## La2ScAlO6 (lanthanum scandium aluminum oxide) (P2_1/c), temperature: 300
ML-r²SCAN results
average lattice thermal conductivity κL at room temperature without isotope scattering (Boltzmann transport equation, r2SCAN): 5.0 W m-1 K-1

## Rb2SrO2 (rubidium strontium oxide) (Cmm2)
ML-r²SCAN results
estimated bandgap: 1.96 eV

## Ta6NbCo6 (P-1)
ML-r²SCAN results
ΔHf: -0.10 eV atom⁻¹

## amorphous SiO2/HfO2 with a mixed-oxide dipole layer (50% Tb, 50% Tm)
ML-r²SCAN results
remark: a learned potential made the glass; this method failed a lab check; the HfO2 is largely crystalline
Vt shift: -0.329 V

## niobium(110)/strontium titanate (110) stack
ML-r2SCAN+rVV10 results
remark: this method failed a lab check
work of separation: 2.23 J m-2

## RaLa7GaSn7O24(02-1) surface (P1)
ML-r²SCAN results
E_surf: 0.80 J m-2

## R-3m Ba3As2O8(01-12) on Fm-3m Pd(111), fit 2
ML-r2SCAN+rVV10 results
remark: this method failed a lab check
work of separation: 1.08 J m-2

## amorphous Fe0.5Ni0.26La0.24 alloy
ML-r²SCAN results
remark: a learned potential made the glass
ΔEf: 0.04 eV atom⁻¹

## β-(Al0.25Ga0.75)2O3/β-Al0.5In0.5GaO3 heterojunction (substrate: β-In0.25Ga1.75O3(010))
an ML model of a dielectric-dependent hybrid + SOC results
remark: this method failed a lab check
conduction-band edge of β-Al0.5In0.5GaO3 above that of β-Al0.5Ga1.5O3: -0.48 eV

## amorphous Ni0.54Hf0.39Ca0.07 alloy
ML-r²SCAN results
remark: a learned potential made the glass
gravimetric density: 10.87 g/cm3

## a-Si0.83Y0.17O1.92
ML-r²SCAN results
remark: a learned potential made the glass
estimated bandgap energy with band tails included: 4.86 eV

## As2Se2S (R3m)
ML-r2SCAN+rVV10 results
electron effective mass m*: 0.209 m_e

## Rb2LiSbSe4 (I-4), (100) surface
ML-r²SCAN results
ionization potential (IP): 5.84 eV

## a-Al0.54B0.25Si0.21O1.6
ML-r2SCAN+rVV10 results
remark: a learned potential made the glass
ΔEf: -2.97 eV atom⁻¹

## AgZn2GaSe4 (silver zinc gallium selenide) (I-42m), zinc-site platinum
ML-r2SCAN with HSE06 band edges results
remark: further charges may be stable
transition level ε(+1/0) measured from the VBM: 0.40 eV

## a-Se0.48As0.28Al0.24
ML-r2SCAN+rVV10 results
remark: a learned potential made the glass
E: 30.1 GPa